BaRa2Cd7O10 (P3221) by ML-r²SCAN -> mean κ_lat at room temperature with no phonon–isotope scattering (r2SCAN phonon BTE) 1.2 W m⁻¹ K⁻¹
K9PrTl3P11 (C2), temp. 300 K by ML-r²SCAN -> lattice thermal conductivity without isotope scattering 0.5 W m⁻¹ K⁻¹
CaTiWO6 (P312), temp. 300 K by ML-r²SCAN -> lattice thermal conductivity without isotope scattering 4 W m⁻¹ K⁻¹
RhSnVO6 (Pc) by ML-r²SCAN -> mean κ_lat at room temperature with no phonon–isotope scattering (r2SCAN phonon BTE) 11 W m⁻¹ K⁻¹
Y4N2O3 (Pnnm), temperature: 300 by ML-r²SCAN -> mean κ_lat at room temperature with no phonon–isotope scattering (r2SCAN phonon BTE) 11 W m⁻¹ K⁻¹
SrLi5CdCo4AuO12 (P21/c) by ML-r²SCAN -> mean κ_lat at room temperature with no phonon–isotope scattering (r2SCAN phonon BTE) 6 W m⁻¹ K⁻¹
BaCaS2 (R-3m), temp. 300 K by ML-r2SCAN+rVV10 -> lattice thermal conductivity without isotope scattering 5 W m⁻¹ K⁻¹
LaZnPO (P4/nmm), temperature: 300 by ML-r²SCAN -> mean κ_lat at room temperature with no phonon–isotope scattering (r2SCAN phonon BTE) 8 W m⁻¹ K⁻¹
Ba2S3 (P-1), at 300 K by ML-r2SCAN+rVV10 -> lattice thermal conductivity without isotope scattering 1.1 W m⁻¹ K⁻¹
In2ThO4 (P4/mmm), temp. 300 K by ML-r²SCAN -> lattice thermal conductivity without isotope scattering 13 W m⁻¹ K⁻¹
LiP2 (P21/c), temp. 300 K by ML-r2SCAN+rVV10 -> lattice thermal conductivity without isotope scattering 2.8 W m⁻¹ K⁻¹
Ag3RhHfO5 (Cmc21), temp. 300 K by ML-r²SCAN -> lattice thermal conductivity without isotope scattering 4 W m⁻¹ K⁻¹
Hg2SnSiP4 (I-4), temp. 300 K by ML-r²SCAN -> lattice thermal conductivity without isotope scattering 2.0 W m⁻¹ K⁻¹
Ca7Zr(BO3)6 (R-3), temp. 300 K by ML-r²SCAN -> lattice thermal conductivity without isotope scattering 1.5 W m⁻¹ K⁻¹
CdZn4Te5 (I-4), temperature: 300 by ML-r2SCAN+rVV10 -> mean κ_lat at room temperature with no phonon–isotope scattering (r2SCAN phonon BTE) 8 W m⁻¹ K⁻¹
SrMoO3(SeO3) (P21/c), temp. 300 K by ML-r²SCAN -> lattice thermal conductivity without isotope scattering 1.6 W m⁻¹ K⁻¹